Learned estimates of DFT results for possibly hypothetical materials (not simulated directly).

Sn2MgBaSe6 (I4/mcm, No. 140)
functional: ML-HSE06
estimated energy gap: 1.96 eV

Mo2YCsO8 (P-3m1, No. 164)
functional: ML-DD-r2SCANH with spin-orbit coupling
estimated energy gap: 7.59 eV

CoHg16Si7O31F (Pm, No. 6)
functional: ML-PBE0
estimated energy gap: 2.78 eV

sodium metagermanate (C2/m, No. 12)
functional: ML-HSE06
estimated energy gap: 5.10 eV

BeHgSe2 (P3121, No. 152)
functional: ML-HSE06
estimated energy gap: 2.06 eV

Na24SbAs7 (Cm)
functional: ML-HSE06
estimated energy gap: 0.72 eV

WRuNdNaO6 (C2/c, No. 15)
functional: ML-HSE06
remark: 4f levels left out
estimated energy gap: 2.11 eV

SrEuTcH6 (F-43m)
functional: ML-HSE06
estimated energy gap: 0.97 eV

CsLi2AcBi2 (C2/c)
functional: ML-HSE06
estimated energy gap: 0.99 eV

Fe2Ba2GeO7 (P212121, No. 19)
functional: ML-HSE06
estimated energy gap: 4.36 eV

SiCl2·2H2O (P21/c, No. 14)
functional: ML-HSE06
estimated energy gap: 6.95 eV

Fr2SCl6 (Fm-3m, No. 225)
functional: ML-HSE06
estimated energy gap: 3.17 eV

GeS4B5 (P63mc, No. 186)
functional: ML-DD-RSH-CAM with spin-orbit coupling
estimated energy gap: 2.05 eV

BiP5O14 (Pnma, No. 62)
functional: ML-HSE06
estimated energy gap: 6.62 eV

HgInH (P4/nmm)
functional: ML-HSE06
estimated energy gap: 0.00 eV

Ta2TiO7 (P63/mmc, No. 194)
functional: ML-HSE06
estimated energy gap: 3.54 eV

CdSbP (C2, No. 5)
functional: ML-GW (G0W0@r2SCAN)
estimated energy gap: 0.77 eV

PdCs2 (Fm-3m, No. 225)
functional: an ML model of an optimally tuned hybrid with spin-orbit coupling
estimated energy gap: 1.91 eV

MgY2S3 (P-3m1, No. 164)
functional: ML-HSE06
estimated energy gap: 0.00 eV

IrMo6Ge (Pm-3, No. 200)
functional: ML-HSE06
estimated energy gap: 0.00 eV

Pt2CsS3 (R-3m, No. 166)
functional: ML-HSE06
estimated energy gap: 2.22 eV

Ti2Fe5Cu4Sb (Pca21)
functional: ML-HSE06
estimated energy gap: 0.00 eV

VHfSrO5 (C2/c, No. 15)
functional: ML-HSE06
estimated energy gap: 2.34 eV

MoSr4N4I2 (P21/m, No. 11)
functional: ML-HSE06
estimated energy gap: 3.27 eV